Machine-learning estimates, not calculations

{"compound": "ferroelectric orthorhombic HfO2", "system": "complex of one Sc atom in place of a host Hf atom and the K_i defect at nearest-neighbour separation", "method": "ML-HSE06", "remark": "shallow levels aren't counted", "transition level above valence band (+1/0) [eV]": 0.54}
{"compound": "sinoite (Si2N2O)", "system": "Al on Si's site next to interstitial Fe", "method": "estimated HSE06", "remark": "shallow levels aren't counted", "thermodynamic +1/0 level above the valence band [eV]": 1.43}
{"compound": "theta-Al2O3", "space_group": "C2/m", "system": "first-neighbour pair formed by Ca occupying one Al site and one Mg atom in place of a host Al atom", "method": "surrogate HSE06", "remark": "shallow levels aren't counted", "-1/-2 thermodynamic level (from VBM) [eV]": 1.7}
{"compound": "quartz-type GeO2", "system": "substitutional Mg on the Ge site as a nearest neighbour of N at a site normally held by O", "method": "surrogate HSE06", "remark": "shallow levels aren't counted", "position of the +2/+1 level above the VBM [eV]": 1.75}
{"compound": "bixbyite Y2O3", "system": "Ta_Y-Zr_Y pair", "method": "ML-estimated HSE06", "remark": "shallow levels aren't counted", "ε(+3/+2) − E_V [eV]": 4.22}
{"compound": "monoclinic ZrO2", "system": "interstitial K next to interstitial Ni", "method": "ML-estimated HSE06", "remark": "shallow levels aren't counted", "+1/0 level relative to the VBM [eV]": 4.77}
{"compound": "zinc-blende ZnS", "space_group": "F-43m", "system": "In on Zn's site next to O on S's site", "method": "surrogate HSE06", "remark": "shallow levels aren't counted", "thermodynamic +1/0 level above the valence band [eV]": 3.02}
{"compound": "c-Si", "system": "extra Cu atom between lattice sites in the first coordination shell of an extra Ni atom between lattice sites", "method": "ML-estimated HSE06", "remark": "shallow levels aren't counted", "thermodynamic charge transition level (+1/0) from the valence band [eV]": 0.97}
{"compound": "diamond-cubic Ge", "system": "C on Ge's site next to Sb on Ge's site", "method": "ML-predicted HSE06", "remark": "shallow levels aren't counted", "location of ε(+1/0) above the valence band edge [eV]": 0.64}
{"compound": "β-Ga2O3", "system": "nearest-neighbor pair of a C_i interstitial and a Mo atom occupying a Ga site", "method": "estimated HSE06", "remark": "shallow levels aren't counted", "transition level for +4/+3 relative to the VBM [eV]": 1.41}
{"compound": "α-SnO", "space_group": "P4/nmm", "system": "1NN complex of the Ag-on-Sn substitution with the Ti-on-Sn substitution", "method": "ML-HSE06", "remark": "shallow levels aren't counted", "position of the 0/-1 level above the VBM [eV]": 0.23}
{"compound": "hexagonal La2O3", "space_group": "P-3m1", "system": "one Be atom in an interstitial position paired with one O atom in an interstitial position at nearest-neighbour distance", "method": "ML-HSE06", "remark": "shallow levels aren't counted", "location of ε(+2/0) above the valence band edge [eV]": 1.74}
{"compound": "bulk hexagonal BN", "system": "Mn_B-F_i pair", "method": "ML-HSE06", "remark": "shallow levels aren't counted", "transition level above valence band (-1/-2) [eV]": 4.6}
{"compound": "rhombohedral LaAlO3", "space_group": "R-3c", "system": "Co_i defect directly beside Mg on the Al sublattice", "method": "surrogate HSE06", "remark": "shallow levels aren't counted", "+1/0 level, VBM-referenced [eV]": 2.76}
{"compound": "SiGe, ordered as zinc blende (the real alloy is random)", "system": "nearest-neighbor pair of tin substituting for germanium and a S_Si substitution", "method": "ML-HSE06", "remark": "shallow levels aren't counted", "+1/0 thermodynamic level (from VBM) [eV]": 0.71}
{"compound": "bixbyite In2O3", "system": "Ag_In-C_i pair", "method": "ML-estimated HSE06", "remark": "shallow levels aren't counted", "+3/+2 charge-state transition energy above the VBM [eV]": 0.2}